Estimated by a model fitted to DFT

ML-estimated r²SCAN+rVV10 gives Pm-3m LuMg(111) on P63mc AlN(0001)A (remark: this method failed a lab check: work of separation) a work of interfacial separation of 3.83 J/m2.
ML-estimated r²SCAN+rVV10 predicts that gallium selenide (0001) [P-6m2] on rhombohedral yttrium iodide (0001) has a work of interfacial separation of 0.19 J/m2.
ML-estimated r²SCAN+rVV10 predicts that orthorhombic yttrium scandate (100) on trigonal silicon nitride (10-10) has a work of interfacial separation of 3.11 J/m2.
ML-estimated r²SCAN+rVV10 predicts that P-3m1 ZrTe2(0001) on P6/mmm ZrB2(11-20) has a work of interfacial separation of 1.03 J/m2.
ML-estimated r²SCAN+rVV10 gives I4/mcm TiSb2(110) on Pnna SnWO4(010) (remark: this method failed a lab check: work of separation) a work of interfacial separation of 0.65 J/m2.
ML-estimated r²SCAN+rVV10 predicts that Ama2 Sr2GeSe4(100) on Fm-3m PbF2(110) has a work of interfacial separation of 0.65 J/m2.
ML-estimated r²SCAN+rVV10 predicts that Pm-3m ErMg(111) on Pm-3m HoHg(111) has a work of interfacial separation of 2.88 J/m2.
ML-estimated r²SCAN+rVV10 gives monoclinic CuAl(001) on cubic PrPt2(100) a work of interfacial separation of 3.38 J/m2.
ML-estimated r²SCAN+rVV10 gives cubic lead fluoride (111) on hexagonal molybdenum ditelluride (0001) a work of interfacial separation of 0.27 J/m2.
ML-estimated r²SCAN+rVV10 predicts that hexagonal Hf5Al3N(10-10) on cubic LaPt2(110) has a work of interfacial separation of 3.43 J/m2.
ML-estimated r²SCAN+rVV10 gives hexagonal titanium monoselenide (10-10) on cubic LiGa(110) a work of interfacial separation of 0.88 J/m2.
ML-estimated r²SCAN+rVV10 gives cubic copper(100) on cubic DyNiSb(100) (remark: this method failed a lab check: work of separation) a work of interfacial separation of 2.4 J/m2.
ML-estimated r²SCAN+rVV10 predicts that tetragonal strontium orthotitanate (110) on cubic lithium zinc phosphide (110) has a work of interfacial separation of 0.76 J/m2.
ML-estimated r²SCAN+rVV10 gives hexagonal ThIr5(0001) on orthorhombic iron carbide (010) a work of interfacial separation of 5.9 J/m2.
ML-estimated r²SCAN+rVV10 predicts that Pm-3m HoMg(100) on Pm-3m KMgF3(110) (remark: this method failed a lab check: work of separation) has a work of interfacial separation of 0.99 J/m2.
ML-estimated r²SCAN+rVV10 predicts that Fd-3m LiGa(111) on R-3m RbNdS2(10-11) (remark: this method failed a lab check: work of separation) has a work of interfacial separation of 0.57 J/m2.
ML-estimated r²SCAN+rVV10 predicts that cubic LaZn(110) on cubic nickel disilicide (111) has a work of interfacial separation of 2.61 J/m2.
ML-estimated r²SCAN+rVV10 predicts that hexagonal strontium(0001) on hexagonal magnesium(10-11) has a work of interfacial separation of 1.11 J/m2.
ML-estimated r²SCAN+rVV10 gives monoclinic nickel tungstate (120) on monoclinic yttrium tantalate (001) a work of interfacial separation of 1.49 J/m2.
ML-estimated r²SCAN+rVV10 predicts that Fm-3m ZrN(100) on P-6m2 MoC(10-10) has a work of interfacial separation of 3.3 J/m2.
ML-estimated r²SCAN+rVV10 gives cubic V3Sb(111) on cubic Mo3Ge(100) a work of interfacial separation of 4.77 J/m2.
ML-estimated r²SCAN+rVV10 predicts that I4/mmm TiAl3(112) on Fd-3m LaNi2(100) has a work of interfacial separation of 3.23 J/m2.
ML-estimated r²SCAN+rVV10 predicts that tetragonal molybdenum disilicide (110) on hexagonal V2GaC(0001) has a work of interfacial separation of 5.2 J/m2.
ML-estimated r²SCAN+rVV10 predicts that Fm-3m Ag(110) on P-4m2 AlInAs2(112) [zincblende (110)] (remark: this method failed a lab check: work of separation) has a work of interfacial separation of 1.2 J/m2.
ML-estimated r²SCAN+rVV10 gives orthorhombic nickel germanide (011) on tetragonal TiGa3(112) a work of interfacial separation of 2.22 J/m2.
ML-estimated r²SCAN+rVV10 gives Pm-3n Nb3Sn(100) on R-3m Bi2GeTe4(0001) (remark: this method failed a lab check: work of separation) a work of interfacial separation of 2.06 J/m2.
ML-estimated r²SCAN+rVV10 predicts that tetragonal copper gallium diselenide (101) on monoclinic TlAsS2(001) has a work of interfacial separation of 0.36 J/m2.
ML-estimated r²SCAN+rVV10 gives tetragonal Pd4Se(100) on cubic lithium bromide (100) (remark: this method failed a lab check: work of separation) a work of interfacial separation of 0.79 J/m2.
ML-estimated r²SCAN+rVV10 gives cubic MgAg(110) on cubic argon(100) (remark: this method failed a lab check: work of separation) a work of interfacial separation of 0.17 J/m2.
ML-estimated r²SCAN+rVV10 predicts that orthorhombic Pd3Te2(110) on orthorhombic Cu2CdSiSe4(010) (remark: this method failed a lab check: work of separation) has a work of interfacial separation of 0.73 J/m2.
ML-estimated r²SCAN+rVV10 gives Pnma Ir3Si4(100) on C2/m Ni3Sn4(100) a work of interfacial separation of 2.85 J/m2.
ML-estimated r²SCAN+rVV10 gives I4/mmm TiGa3(112) on Fm-3m PbS(100) (remark: this method failed a lab check: work of separation) a work of interfacial separation of 1.01 J/m2.